Surrogate-model predictions

Compound, Functional, Remark, Work of separation [J/m²]
rhombohedral PdCoO₂ (0001) on a tetragonal Sr₄P₂O (101) substrate, ML-estimated r2SCAN+rVV10, this method failed a lab check: work of separation, 2.61
Immm V3B4(112) on I41/amd TiO2(101), ML-estimated r2SCAN+rVV10, this method failed a lab check: work of separation, 1.33
film of Hf (0001) on B-terminated CuAl2-type Mo₂B (001), ML-estimated r2SCAN+rVV10, "this method has passed no lab check, and failed one on pairs that react", 4.78
trigonal Sm₂O₂Se (011̄1) on a tetragonal Rb₂HgO₂ (101) substrate, ML-estimated r2SCAN+rVV10, -, 0.43
tetragonal CuGaSe₂ (110) on a cubic SrTiO₃ (110) substrate, ML-estimated r2SCAN+rVV10, -, 1.01
P21/m TaSe3(001) on Fm-3m Co2FeAl(111), ML-estimated r2SCAN+rVV10, -, 2.4
Pm-3n V3Ge(100) on Im-3m V(100), ML-estimated r2SCAN+rVV10, -, 4.54
P-3m1 Ni2In3(10-10) on P4mm BaTiO3(110), ML-estimated r2SCAN+rVV10, this method failed a lab check: work of separation, 0.91
cubic Cs₂SnCl₆ (111) on a cubic Rb₂SnCl₆ (111) substrate, ML-estimated r2SCAN+rVV10, -, 0.34
I4/mcm W2B(211) on Fddd Sc2Te3(001), ML-estimated r2SCAN+rVV10, this method failed a lab check: work of separation, 1.71
P4/mmm MnPd(001) on P63/mmc Tm(0001), ML-estimated r2SCAN+rVV10, -, 3.26
H-phase Ti₂AlN (0001) on a hexagonal YB₂ (101̄1) substrate, ML-estimated r2SCAN+rVV10, -, 3.45
trigonal Ti₆O (0001) on a body-centered cubic Li (111) substrate, ML-estimated r2SCAN+rVV10, -, 1.97
face-centered cubic Pd (111) on a rhombohedral KDyS₂ (101̄4) substrate, ML-estimated r2SCAN+rVV10, this method failed a lab check: work of separation, 1.5
D03 Fe₃Si (110) on an orthorhombic PtF₄ (100) substrate, ML-estimated r2SCAN+rVV10, this method failed a lab check: work of separation, 3.34
cubic Pd₃Sn (100) on a face-centered cubic Rh (110) substrate, ML-estimated r2SCAN+rVV10, -, 3.75
orthorhombic RbO (011) on a tetragonal BaCu₂O₂ (100) substrate, ML-estimated r2SCAN+rVV10, -, 0.52
hexagonal Ru (0001) on a palmierite-type Ba₃V₂O₈ (0001) substrate, ML-estimated r2SCAN+rVV10, this method failed a lab check: work of separation, 0.47
hexagonal TaB₂ (0001) on a rhombohedral Al₂O₃ (112̄3) substrate, ML-estimated r2SCAN+rVV10, this method failed a lab check: work of separation, 2.26
hexagonal Ru (101̄1) on a cubic NbN (100) substrate, ML-estimated r2SCAN+rVV10, -, 3.69
Al(111) on ZnO(11−20) (wurtzite structure), ML-estimated r2SCAN+rVV10, this method failed a lab check: a work of adhesion's change between two substrates, 1.65
cubic ZrRh₃ (110) on a tetragonal Ta₃B₂ (110) substrate, ML-estimated r2SCAN+rVV10, -, 5.31
tetragonal InGaAs₂ (001) [zincblende (100)] on a tetragonal SrO₂ (001) substrate, ML-estimated r2SCAN+rVV10, -, 0.57
tetragonal AlInAs₂ (001) [zincblende (100)] on a tetragonal SmSF (001) substrate, ML-estimated r2SCAN+rVV10, -, 0.42
hexagonal Hf (0001) on a cubic LaSb (100) substrate, ML-estimated r2SCAN+rVV10, -, 1.99
Fd-3m YRh2(100) on P63/mcm Nb5N6(10-10), ML-estimated r2SCAN+rVV10, -, 3.86
tetragonal NbP (101) on a cubic ScSe (100) substrate, ML-estimated r2SCAN+rVV10, -, 2.12
orthorhombic IrSi (101) on a tetragonal Cu₂ZnGeSe₄ (101) substrate, ML-estimated r2SCAN+rVV10, this method failed a lab check: work of separation, 1.38
Pnma MoGe2(001) on Cmcm CaAg(010), ML-estimated r2SCAN+rVV10, -, 2.07
orthorhombic InI (010) on a rhombohedral CaCN₂ (011̄2) substrate, ML-estimated r2SCAN+rVV10, -, 0.33
I4/mmm TiAl3(112) on Pnma Sr2Si(001), ML-estimated r2SCAN+rVV10, this method failed a lab check: work of separation, 1.41
hexagonal Zn (101̄0) on a cubic LaNi₂ (110) substrate, ML-estimated r2SCAN+rVV10, -, 2.65